Machine-learning estimates, not calculations

- Ta₄N₅(001) [I4/m]/MoO₂(001) [P4₂/mnm] interface: ML-predicted r2SCAN+rVV10 work of separation 3 J/m²
- N-terminated TaN(0001) (tungsten carbide structure) covered by K(110): ML-predicted r2SCAN+rVV10 (remark: this method has passed no lab check, and failed one on pairs that react) work of separation 2 J/m²
- Ba₃SiO₅(001) [I4/mcm]/SiO₂(001) [I4̄2d] interface: ML-predicted r2SCAN+rVV10 work of separation 2.8 J/m²
- PaN(100) [Fm3̄m]/IrO₂(110) [P4₂/mnm] interface: ML-predicted r2SCAN+rVV10 work of separation 4.9 J/m²
- CoB(001) [Pnma]/Bi(0001) [R3̄m] interface: ML-predicted r2SCAN+rVV10 work of separation 1.6 J/m²
- NiSi(001) [Pnma]/PtSn(101̄1) [P6₃/mmc] interface: ML-predicted r2SCAN+rVV10 work of separation 2.9 J/m²
- Fm-3m Cs2SnCl6(100) on P21/c La2SiO5(100): ML-predicted r2SCAN+rVV10 work of separation 0.4 J/m²
- I4/mcm Mo5Si3(110) on Fm-3m SrCl2(110): ML-predicted r2SCAN+rVV10 (remark: this method failed a lab check: work of separation) work of separation 0.9 J/m²
- Y₆WO₁₂(011̄2) [R3̄]/Pr₂O₃(0001) [P3̄m1] interface: ML-predicted r2SCAN+rVV10 work of separation 1.6 J/m²
- NiSb(101̄1) [P6₃/mmc]/KLaO₂(0001) [R3̄m] interface: ML-predicted r2SCAN+rVV10 (remark: this method failed a lab check: work of separation) work of separation 0.4 J/m²
- Fm-3m KBr(100) on I4/mmm Sr4As2O(101): ML-predicted r2SCAN+rVV10 work of separation 0.4 J/m²
- Zr₃Ge(100) [P4₂/n]/WO₃(001) [P4/nmm] interface: ML-predicted r2SCAN+rVV10 (remark: this method failed a lab check: work of separation) work of separation 3.4 J/m²
- NbN(101̄1) [P6̄m2]/Y₂BiO₂(001) [I4/mmm] interface: ML-predicted r2SCAN+rVV10 work of separation 2.4 J/m²
- Fm-3m TaN(100) on P21/m Ir4Si5(001): ML-predicted r2SCAN+rVV10 work of separation 2.9 J/m²
- I41md TaP(001) on P63/mmc MoS2(0001): ML-predicted r2SCAN+rVV10 (remark: this method failed a lab check: work of separation) work of separation 2.2 J/m²
- Pm-3m TiTc(100) on P63/mcm Sc5Ge3(10-10): ML-predicted r2SCAN+rVV10 work of separation 4.1 J/m²
- Pm-3n V3Ge(111) on I41md TaP(101): ML-predicted r2SCAN+rVV10 work of separation 4.3 J/m²
- PtSb(101̄0) [P6₃/mmc]/NdS₂(010) [P2₁/c] interface: ML-predicted r2SCAN+rVV10 (remark: this method failed a lab check: work of separation) work of separation 0.7 J/m²
- ZrB₂(101̄1) [P6/mmm]/Sn(100) [I4₁/amd] interface: ML-predicted r2SCAN+rVV10 work of separation 2 J/m²
- NiGe(210) (MnP type) covered by Ag(111): ML-predicted r2SCAN+rVV10 (remark: this method has passed no lab check, and failed one on pairs that react) work of separation 1.9 J/m²
- Pm-3m NbO(100) on F-43m SiC(100): ML-predicted r2SCAN+rVV10 (remark: this method failed a lab check: work of separation) work of separation 5.5 J/m²
- AlF₃(011̄2) (rhombohedral trifluoride type) covered by Cu₃Au(111): ML-predicted r2SCAN+rVV10 (remark: this method failed a lab check: a work of adhesion's change between two substrates) work of separation 0.4 J/m²
- LuTaO₄(111̄) [P2/c]/Ag₃PS₄(100) [Pmn2₁] interface: ML-predicted r2SCAN+rVV10 work of separation 0.6 J/m²
- NiSi₂(111) [Fm3̄m]/HfTe₂(0001) [P3̄m1] interface: ML-predicted r2SCAN+rVV10 work of separation 0.5 J/m²